Machine-learning estimates, not calculations

Compound & Functional & Remark & Result \\
\hline
Pt(111) deposited on bixbyite-type In$_2$O$_3$(110) & ML-r2SCAN+rVV10 & this method failed a lab check: a work of adhesion's change between two substrates & ideal work of separation (W$_{sep}$) 1.6 J/m2 \\
tetragonal WSi$_2$(101) deposited on tetragonal ZrO$_2$(100) & ML-r2SCAN+rVV10 & this method failed a lab check: work of separation & separation work 1.3 J/m2 \\
I41/amd Mo2N(001) on F-43m DyNiSb(100) & ML-r2SCAN+rVV10 & this method failed a lab check: work of separation & separation work 2.9 J/m2 \\
cubic Ca(100) deposited on hexagonal Pt$_2$Si$_3$(0001) & ML-r2SCAN+rVV10 & - & separation work 2.3 J/m2 \\
SiO$_2$(001) [I$\bar{4}$2d] deposited on orthorhombic SiS$_2$(010) & ML-r2SCAN+rVV10 & - & separation work 0.5 J/m2 \\
tetragonal TiAl(001) deposited on tetragonal Cu$_2$HgGeS$_4$(103) & ML-r2SCAN+rVV10 & this method failed a lab check: work of separation & separation work 4.2 J/m2 \\
Y(0001) deposited on B-terminated Ta$_2$B(001) & ML-r2SCAN+rVV10 & this method has passed no lab check, and failed one on pairs that react & ideal work of separation (W$_{sep}$) 3.5 J/m2 \\
Pnnm NiSb2(010) on Pnma Ru4Si3(001) & ML-r2SCAN+rVV10 & - & separation work 2.9 J/m2 \\
monoclinic Cu$_2$SiS$_3$(010) deposited on cubic Li$_2$Te(111) & ML-r2SCAN+rVV10 & - & separation work 0.4 J/m2 \\
tetragonal TaO$_2$(100) deposited on hexagonal Be(0001) & ML-r2SCAN+rVV10 & - & separation work 1.7 J/m2 \\
trigonal PtSe$_2$(0001) deposited on cubic AlSb(100) & ML-r2SCAN+rVV10 & this method failed a lab check: work of separation & separation work 0.4 J/m2 \\
tetragonal CsAgO(110) deposited on cubic CsH(100) & ML-r2SCAN+rVV10 & - & separation work 0.3 J/m2 \\
rhombohedral RbTbS$_2$(10$\bar{1}$4) deposited on hexagonal SrAgP(10$\bar{1}$0) & ML-r2SCAN+rVV10 & - & separation work 0.7 J/m2 \\
Pm-3m TmAu(100) on Pbam Pb3O4(100) & ML-r2SCAN+rVV10 & this method failed a lab check: work of separation & separation work 3.9 J/m2 \\
monoclinic LaVO$_4$(010) deposited on tetragonal MgSiAs$_2$(110) & ML-r2SCAN+rVV10 & - & separation work 1.1 J/m2 \\
W(110) deposited on Zr-terminated SrZrO$_3$(010) & ML-r2SCAN+rVV10 & this method failed a lab check: a work of adhesion's change between two substrates & ideal work of separation (W$_{sep}$) 1.9 J/m2 \\
cubic Cu$_3$Au(100) deposited on trigonal Ni$_2$In$_3$(0001) & ML-r2SCAN+rVV10 & - & separation work 2.5 J/m2 \\
rhombohedral NaYS$_2$(0001) deposited on hexagonal CdS(0001)B & ML-r2SCAN+rVV10 & - & separation work 1 J/m2 \\
CuPd(110) on TiN(001) (rock salt structure) & ML-r2SCAN+rVV10 & this method has passed no lab check, and failed one on pairs that react & ideal work of separation (W$_{sep}$) 2.2 J/m2 \\
cubic YPt$_3$(100) deposited on cubic LuRh$_2$(100) & ML-r2SCAN+rVV10 & - & separation work 4.6 J/m2 \\
cubic InAs(110) deposited on orthorhombic CaTiO$_3$(001) & ML-r2SCAN+rVV10 & - & separation work 0.6 J/m2 \\
tetragonal TiH$_2$(112) deposited on cubic Co$_2$FeAl(100) & ML-r2SCAN+rVV10 & - & separation work 3.4 J/m2 \\
orthorhombic CuTe(001) deposited on cubic AgI(111)B & ML-r2SCAN+rVV10 & this method failed a lab check: work of separation & separation work 0.2 J/m2 \\
Pm-3m TbMg(110) on R-3m Ba2NF(0001) & ML-r2SCAN+rVV10 & this method failed a lab check: work of separation & separation work 1.2 J/m2 \\